Machine-learning estimates, not calculations

Crystal	Theory	Remark	Work of separation W_sep [J m⁻²]
I4/mcm Hf2Si (101)/I4/mmm VNi3 (101) junction	estimated r²SCAN+rVV10	-	4.9
Pnnm CuSe2 (010)/P63/mmc Hf3Al3C5 (0001) junction	estimated r²SCAN+rVV10	-	2.3
Pnma NiSi (001)/P-3m1 CaCd2Sb2 (0001) junction	estimated r²SCAN+rVV10	this method failed a lab check: work of separation	1.3
Ibam SiSe2 (110)/C2/c MgGeO3 (110) junction	estimated r²SCAN+rVV10	-	0.3
Pbcn Mo2C (010)/Pnma TiSi (210) junction	estimated r²SCAN+rVV10	-	4.1
Pa-3 MgSe2(110) on Pn-3m SiC2N4(110)	estimated r²SCAN+rVV10	-	0.7
Fm-3m LuS(100) on Pnma La2TiO5(001)	estimated r²SCAN+rVV10	this method failed a lab check: work of separation	2
P6/mmm YbSi2(11-20) on Im-3m V(100)	estimated r²SCAN+rVV10	-	3.6